Learned estimates of DFT results for materials that may not exist:

[an ML model of the study of a defect (r²SCAN, against HSE06's band edges, with one trapped carrier's self-interaction removed)] Bi₂O₁₀Se₃ (space group C2/c), Eu-for-Bi substitution (remark: further charges may be stable): defect formation energy at mid-gap under the most favorable growth conditions = 0.4 eV
[ML-r²SCAN] MgB₂ on top of SiGe(110): interfacial energy γ = 0.9 J m-2
[ML-HSE] Cu₃Li₂N₁₅Zr₁₀ (space group Pm), (100) surface, from the bulk band edges: E_vac − E_VBM = 4.5 eV
[an ML model of a dielectric-dependent hybrid with spin–orbit coupling] YGa0.25Sc0.75O3/Ca0.5Pb0.5SnO3 on LaAl0.5Y0.5O3(001) (remark: this method failed a lab check): VBO (YGa₀.₂₅Sc₀.₇₅O₃ − Ca₀.₅Pb₀.₅SnO₃) = -0.7 eV
[ML-r²SCAN+rVV10 with HSE06 band edges] silver antimony disulfide (space group Cmc2₁), S vacancy, in the growth that favours it most (remark: further charges may be stable): formation energy for E_F in the middle of the band gap = 1.0 eV
[ML-r²SCAN+rVV10 with HSE06 band edges] Si(110) covered by RuIn₃(001), coincidence cell 2: VBO (RuIn₃ − Si) = 0.2 eV
[ML-r²SCAN] amorphous P₁₆Pt₅₀W₃₄ (remark: a learned potential made the glass; the modulus is about 15% above a fully relaxed glass's): Young's modulus (Y) = 152 GPa
[ML-HSE] As₅Ba₃Y₃ (space group R3̄c), As vacancy (remark: further charges may be stable): transition level ε(+1/0) measured from the VBM = 0.9 eV
[ML-LDA] Eu2BiCl2 (space group R-3m): bulk elastic modulus = 27 GPa
[ML-r²SCAN with HSE06 band edges] scandium sesquisulfide (space group C2/m), Hf-for-Sc substitution, in the growth that favours it most (remark: further charges may be stable): formation energy for E_F in the middle of the band gap = -1.0 eV
[ML-HSE] Dy3TaO7 (space group C2221): optical dielectric constant = 4.0
[ML-HSE] Ba₂CeMnSe₅ (space group Cmc2₁): predicted band gap E_g = 1.2 eV